Surrogate-model predictions

crystal & theory & remark & work of separation [J/m²] \\
\hline
Cmc21 WP2(010) on P4/mmm Ca3BN3(110) & estimated r2SCAN+rVV10 & this method failed a lab check: work of separation & 1.32 \\
I-4 Zr3Te(100) on I-4 ZnGa2Se4(100) & estimated r2SCAN+rVV10 & this method failed a lab check: work of separation & 2.25 \\
wurtzite CuI (10$\bar{1}$0) covered by monoclinic CoGe (110) & estimated r2SCAN+rVV10 & this method failed a lab check: work of separation & 1.12 \\
orthorhombic LaYO$_3$ (100) covered by rhombohedral PdCoO$_2$ (01$\bar{1}$2) & estimated r2SCAN+rVV10 & this method failed a lab check: work of separation & 1.74 \\
Cmc21 MoP2(010) on Fm-3m HfN(100) & estimated r2SCAN+rVV10 & - & 2.05 \\
tetragonal Ti$_5$Te$_4$ (100) covered by cubic PdCu$_3$ (110) & estimated r2SCAN+rVV10 & - & 1.4 \\
tetragonal K$_2$PdCl$_4$ (001) covered by SiO$_2$ (001) (I$\bar{4}$2d) & estimated r2SCAN+rVV10 & - & 0.65 \\
Pm-3m RuAl(100) on I4/m Ta4N5(001) & estimated r2SCAN+rVV10 & - & 5.82 \\
rhombohedral CaCN$_2$ (11$\bar{2}$0) covered by orthorhombic Ba$_3$P$_4$ (010) & estimated r2SCAN+rVV10 & - & 0.89 \\
orthorhombic LaOS (201) covered by body-centered tetragonal Pa (101) & estimated r2SCAN+rVV10 & this method failed a lab check: work of separation & 2.92 \\
I41md NbP(001) on P-31m CdAs2O6(10-10) & estimated r2SCAN+rVV10 & this method failed a lab check: work of separation & 4.35 \\
Pnma SrSnO3(001) on P63/mmc WSe2(0001) & estimated r2SCAN+rVV10 & - & 0.41 \\